Surrogate-model predictions

When a complex of a silver atom occupying a hafnium lattice site and a lanthanum atom occupying a hafnium lattice site in ordered Hf₀.₅Zr₀.₅O₂ [Pc] (long-range-ordered alloy) is calculated with surrogate HSE, the E_b for Fermi energy at mid-gap (isolated defects minus complex) is -0.23 eV.
When Ge on Al's site next to interstitial Cu in α-Al2O3 [R-3c] is calculated with estimated HSE, the E_b for (Ge_Al-Cuᵢ)[2+] formed from Ge_Al[1+] + Cuᵢ[1+] (isolated defects minus complex) is -0.26 eV.
When a complex of a silicon atom occupying a nitrogen lattice site and a zinc atom occupying an aluminum lattice site in 2H-AlN is calculated with ML-HSE, the E_b for (Si_N-Zn_Al)[0] formed from Si_N[1+] + Zn_Al[1-] (isolated defects minus complex) is 1.2 eV.
When a complex of a missing silicon atom and a fluorine interstitial defect in α-quartz O₂Si is calculated with ML-HSE, the E_b for (v_Si-Fᵢ)[1-] formed from v_Si[0] + Fᵢ[1-] (isolated defects minus complex) is 1.7 eV.
We ran estimated HSE on a complex of a beryllium atom occupying a strontium lattice site and a copper atom occupying a titanium lattice site in tetragonal O₃SrTi and found that its E_b for neutral defects (isolated defects minus complex) is 0.45 eV.
When a complex of a lithium atom occupying a zinc lattice site and a missing tellurium atom in sphalerite TeZn is calculated with estimated HSE, the E_b for neutral defects (isolated defects minus complex) is 1.22 eV.
We ran ML-estimated HSE on Ge on Si's site next to Zn on Si's site in β-Si3N4 [P63/m] and found that its E_b for (Ge_Si-Zn_Si)[1-] formed from Ge_Si[0] + Zn_Si[1-] (isolated defects minus complex) is 0.02 eV.
We ran ML-HSE on a complex of a beryllium atom occupying a zirconium lattice site and a molybdenum atom occupying a zirconium lattice site in monoclinic O₂Zr and found that its E_b for neutral defects (isolated defects minus complex) is 4.39 eV.